Machine-learning estimates, not calculations

## TiAl3(101) [I4/mmm]/Ta2N(10-10) [P-31m] interface
ML-r2SCAN+rVV10 results
work of separation: 4.13 J m⁻²

## Nb(100) [Im-3m]/Ni3Se2(01-12) [R32] interface
ML-r2SCAN+rVV10 results
work of separation: 3.72 J m⁻²

## MnPd(101) [P4/mmm]/AgScO2(0001) [R-3m] interface
ML-r2SCAN+rVV10 results
remark: this method failed a lab check: work of separation
work of separation: 2.04 J m⁻²

## Pnma PtSi(100) on Fm-3m HfN(100)
ML-r2SCAN+rVV10 results
work of separation: 2.85 J m⁻²

## CuAl2(211) [I4/mcm]/RbYS2(10-14) [R-3m] interface
ML-r2SCAN+rVV10 results
remark: this method failed a lab check: work of separation
work of separation: 0.82 J m⁻²

## YN(100) [Fm-3m]/Lu2Si2O7(110) [C2/m] interface
ML-r2SCAN+rVV10 results
work of separation: 1.36 J m⁻²

## PaAs(100) [Fm-3m]/Cu3Ge(001) [Pmmn] interface
ML-r2SCAN+rVV10 results
work of separation: 2.08 J m⁻²

## Ba3SnO(100) [Pm-3m]/VIr3(100) [Pm-3m] interface
ML-r2SCAN+rVV10 results
work of separation: 2.7 J m⁻²

## P-6m2 NbN(10-12) on Fm-3m TiN(100)
ML-r2SCAN+rVV10 results
work of separation: 3.34 J m⁻²

## SrMg(111) [Pm-3m]/TaN(10-10) [P-6m2] interface
ML-r2SCAN+rVV10 results
work of separation: 1.84 J m⁻²

## LaCuO2(11-20) [R-3m]/Bi2O2Se(112) [I4/mmm] interface
ML-r2SCAN+rVV10 results
work of separation: 0.8 J m⁻²

## Hf5Si3(10-10) [P63/mcm]/NbB2(0001) [P6/mmm] interface
ML-r2SCAN+rVV10 results
work of separation: 4.88 J m⁻²

## Zr3Te(110) [I-4]/KZnF3(110) [Pm-3m] interface
ML-r2SCAN+rVV10 results
remark: this method failed a lab check: work of separation
work of separation: 2.15 J m⁻²

## interface between Ta(110) and B-terminated aluminium diboride-type YB2(0001)
ML-r2SCAN+rVV10 results
remark: this method has passed no lab check, and failed one on pairs that react
work of separation: 6.91 J m⁻²

## TiSi2(111) [Fddd]/La2BiO2(101) [I4/mmm] interface
ML-r2SCAN+rVV10 results
work of separation: 1.21 J m⁻²

## Fm-3m ThP(100) on Pm-3m SrTl(110)
ML-r2SCAN+rVV10 results
work of separation: 1.08 J m⁻²

## BaTiO3(100) [P4mm]/CaZrO3(001) [Pnma] interface
ML-r2SCAN+rVV10 results
work of separation: 1.34 J m⁻²

## FeB(210) [Pnma]/BaTiO3(100) [P4mm] interface
ML-r2SCAN+rVV10 results
remark: this method failed a lab check: work of separation
work of separation: 1.7 J m⁻²

## FeRh(100) [Pm-3m]/NbRuSb(110) [F-43m] interface
ML-r2SCAN+rVV10 results
remark: this method failed a lab check: work of separation
work of separation: 3.2 J m⁻²

## NbAs(001) [I41md]/HoTl(100) [Pm-3m] interface
ML-r2SCAN+rVV10 results
work of separation: 3.64 J m⁻²

## FeRh(111) [Pm-3m]/SrO(100) [Fm-3m] interface
ML-r2SCAN+rVV10 results
remark: this method failed a lab check: work of separation
work of separation: 2.05 J m⁻²

## ZnRh2O4(111) [Fd-3m]/InS(101) [Pnnm] interface
ML-r2SCAN+rVV10 results
work of separation: 2.07 J m⁻²

## Cmce KO(110) on P-3m1 La2O2Se(01-11)
ML-r2SCAN+rVV10 results
work of separation: 0.7 J m⁻²

## VH2(111) [Fm-3m]/NiTiO3(0001) [R-3] interface
ML-r2SCAN+rVV10 results
remark: this method failed a lab check: work of separation
work of separation: 1.88 J m⁻²

## Mg(10-10) [P63/mmc]/Tm(10-11) [P63/mmc] interface
ML-r2SCAN+rVV10 results
work of separation: 1.86 J m⁻²

## TiSe2(0001) [P-3m1]/BeTe(100) [F-43m] interface
ML-r2SCAN+rVV10 results
remark: this method failed a lab check: work of separation
work of separation: 0.4 J m⁻²

## MoTe2(001) [P21/m]/In(101) [I4/mmm] interface
ML-r2SCAN+rVV10 results
work of separation: 0.53 J m⁻²

## P42/mnm TaO2(100) on I4/mcm Nb5Si3(110)
ML-r2SCAN+rVV10 results
work of separation: 2.33 J m⁻²

## NaTmS2(10-14) [R-3m]/CaZrO3(001) [Pnma] interface
ML-r2SCAN+rVV10 results
work of separation: 0.91 J m⁻²

## Pd3S(001) [Cmcm]/MgO(100) [Fm-3m] interface
ML-r2SCAN+rVV10 results
remark: this method failed a lab check: work of separation
work of separation: 0.88 J m⁻²

## TiSi(001) [Pnma]/CuInS2(101) [I-42d] interface
ML-r2SCAN+rVV10 results
remark: this method failed a lab check: work of separation
work of separation: 1.48 J m⁻²

## TiAl3(001) [I4/mmm]/Bi2Ti4O11(100) [C2/c] interface
ML-r2SCAN+rVV10 results
remark: this method failed a lab check: work of separation
work of separation: 1.19 J m⁻²